{"formula": "C14H14B2CuCl2O8S4", "sg": "P-1", "xc": "ML-r2SCAN+rVV10 shifted to the HSE06 gap", "long-wavelength Δn": 0.39}